Formula	Space group	Case	Theory	Remark	Result
AgAl3As2S2	P-4m2	S vacancy	ML-r2SCAN+rVV10 with HSE06 band edges	further charges may be stable	(0/1-) level relative to the valence band maximum 1.4 eV
CaScGa₂Al₂	P-3m1, no. 164	-	ML-DFT-r2SCAN	-	bare plasma frequency ω_pl 4.3 eV
amorphous Hf89Zr11 oxynitride with 35% N	-	-	ML-r2SCAN with HSE06's shift	a learned potential made the glass; this method failed a lab check	predicted Tauc gap 3.5 eV
ErCu₂Ga₂	I4/mmm, no. 139	-	ML-DFT-r2SCAN	-	resistivity ρ at 300 K 14 uOhm cm
Ba₃Co₂Bi₄	C2/m, no. 12	-	ML-r2SCAN+rVV10	-	bare plasma frequency ω_pl 1.4 eV
infinite-layer barium cuprate	-	neutral vacancy on the Ba sublattice (V_Ba), Ba-rich	ML-DFT-r2SCAN	-	formation energy 7.3 eV
a-W₀.₃₉Lu₀.₃₃Al₀.₁₈Hf₀.₁O₂.₁₃₅	-	-	ML-DFT-r2SCAN	a learned potential made the glass	total dielectric constant (electronic + ionic) 12
ZrMo2 on InGaP2(110)	-	-	ML-r2SCAN with HSE06 band edges	this method failed a lab check	Schottky barrier to the conduction band 0.8 eV
HgGaAsSe	R3m	-	ML-r2SCAN+rVV10	without LO-TO splitting	top zone-centre optical mode 255 cm⁻¹
Sr₃Nb–a-ZrO₂ interface	-	-	ML-DFT-r2SCAN	a learned potential made the glass; this method failed a lab check	effective workfunction Φ_eff 3.5 eV
a-In₀.₆₄Sn₀.₃₁Ga₀.₀₅O₁.₆₅₅	-	-	ML-DFT-r2SCAN	a learned potential made the glass	total dielectric constant (electronic + ionic) 16
Y₂BeZnBPt	I4₁md, no. 109	-	ML-PBEsol with spin–orbit coupling	-	resistivity ρ at 300 K 56 uOhm cm
junction between In₀.₁₈₇₅Ga₀.₈₁₂₅As₀.₆₈₇₅Sb₀.₃₁₂₅ and In₀.₁₂₅Al₀.₆₂₅Ga₀.₂₅As₀.₃₇₅Sb₀.₆₂₅ (substrate: InP(001))	-	-	ML-HSE06 with spin–orbit coupling	this method failed a lab check	band offset VBM(In₀.₁₈₇₅Ga₀.₈₁₂₅As₀.₆₈₇₅Sb₀.₃₁₂₅) − VBM(In₀.₁₂₅Al₀.₆₂₅Ga₀.₂₅As₀.₃₇₅Sb₀.₆₂₅) 0.0 eV
MgCa₂B₁₂O₂₁	Pm, no. 6	-	ML-DD-r2SCANH with spin-orbit coupling	-	predicted energy gap 10.0 eV
La₈Mg₃Sc₄Te₁₄S₇	C2/m, no. 12	-	ML-r2SCAN+rVV10	-	modulus of rigidity 27 GPa
(201)-oriented Ta₃Si₂ surface	P4/mbm, no. 127	-	ML-DFT-r2SCAN	-	electron work function 4.5 eV
GaMo2O4	Fd-3m	(110) surface	ML-r2SCAN+U	-	E_vac − E_VBM 4.7 eV
(001)-oriented YS₂Si₂ surface	I4/mmm, no. 139	-	ML-DFT-r2SCAN	-	surface energy 0.3 J/m^2
Y₄Ni₂N₅	Pmm2, no. 25	-	ML-DFT-r2SCAN	-	modulus of rigidity 94 GPa
NaSrHfSbO₆	F-43m, no. 216	-	ML-DFT-r2SCAN	without LO-TO splitting	top zone-centre optical mode 867 cm⁻¹
Ti	P63/mmc	dilute Rh solute	ML-DFT-r2SCAN	-	impurity solution energy relative to its pure element -0.9 eV
ML MoSSe (S side down) on a TiN(110) electrode	-	-	ML-r2SCAN+rVV10	-	unrelaxed work of separation W_sep 1.4 J/m^2
Mg₃Co₂PdSn₃	P-62m, no. 189	-	ML-DFT-r2SCAN	-	bare plasma frequency ω_pl 2.7 eV
amorphous Ge11Ga15Se52Te22	-	-	ML-DFT-HSE06	a learned potential made the glass	predicted E_gap (excl. tail states) 1.7 eV